Predictions of a model fitted to DFT for materials that may not exist:

With ML-r2SCAN, we obtain for In5CuNiRu2Rh2 [#10] an interband ε2 (5 eV) of 9.8. With ML-r2SCAN, we obtain for Mg2Ag3Ge [#194] an interband ε2 (5 eV) of 3.26. Calculations on Y2RuPt5 [#55] with ML-r2SCAN yield an interband ε2 (5 eV) of 10.1. With ML-r2SCAN, we obtain for MnMgP [R3m] an interband ε2 (5 eV) of 9.3. With ML-r2SCAN, we obtain for HfTiNbC3 [Imm2] an interband ε2 (5 eV) of 11.4. Calculations on Y3Cu2Ge3 [#63] with ML-r2SCAN yield an interband ε2 (5 eV) of 9.7. With ML-r2SCAN, we obtain for LaMg5Ag2 [#71] an interband ε2 (5 eV) of 2.59. Calculations on CoSi2Pd5Au3 [#8] with ML-r2SCAN yield an interband ε2 (5 eV) of 6.46. Calculations on BaY5Au6 [F-43m] with ML-r2SCAN yield an interband ε2 (5 eV) of 6.92. With ML-r2SCAN, we obtain for Ge2SrSi [#194] an interband ε2 (5 eV) of 8.22. Calculations on BaNi2In3 [#63] with ML-r2SCAN yield an interband ε2 (5 eV) of 7.16. Calculations on Sc4PtRh5 [#123] with ML-r2SCAN yield an interband ε2 (5 eV) of 13.5. Calculations on Co2WGa [#123] with ML-r2SCAN yield an interband ε2 (5 eV) of 12.8. Calculations on Rh2CdGe4 [#198] with ML-r2SCAN yield an interband ε2 (5 eV) of 10.7. Calculations on ZrSiAs2 [#6] with ML-r2SCAN yield an interband ε2 (5 eV) of 15.1. With ML-r2SCAN, we obtain for ZrAuZn2 [#216] an interband ε2 (5 eV) of 11.1. With ML-r2SCAN, we obtain for ScAuZn11 [#12] an interband ε2 (5 eV) of 4.64. With ML-r2SCAN+rVV10, we obtain for BiNi4Te3 [I4/mmm] an interband ε2 (5 eV) of 7.19. With ML-r2SCAN, we obtain for Sc8Au2C3P3 [P-3m1] an interband ε2 (5 eV) of 7.41. With ML-r2SCAN, we obtain for HfAg2Zn3 [P4/mmm] an interband ε2 (5 eV) of 6.71. Calculations on Zr3Ir4 [#148] with ML-r2SCAN yield an interband ε2 (5 eV) of 14.3. With ML-r2SCAN, we obtain for GaIrN [#62] an interband ε2 (5 eV) of 8.9. With ML-r2SCAN, we obtain for NbZn [#62] an interband ε2 (5 eV) of 9.1. With ML-r2SCAN, we obtain for CsSc19C14 [#87] an interband ε2 (5 eV) of 7.12. With ML-r2SCAN, we obtain for Mo5Rh6Ga [#71] an interband ε2 (5 eV) of 10.4. With ML-r2SCAN, we obtain for CeNiZn [#189] an interband ε2 (5 eV) of 6.92. With ML-r2SCAN, we obtain for Cr2NiPd2 [#139] an interband ε2 (5 eV) of 6.69. Calculations on ScTi2Nb5Cu10Bi4 [Cm] with ML-r2SCAN yield an interband ε2 (5 eV) of 10.3. Calculations on YCr2B6 [Immm] with ML-r2SCAN yield an interband ε2 (5 eV) of 9.7. With ML-r2SCAN, we obtain for Ti3Co2Sn [#123] an interband ε2 (5 eV) of 10.6. Calculations on Mg8Ge2B2TeS6 [#129] with ML-r2SCAN yield an interband ε2 (5 eV) of 7.55. Calculations on Cr6RuRh [#123] with ML-r2SCAN yield an interband ε2 (5 eV) of 10.1.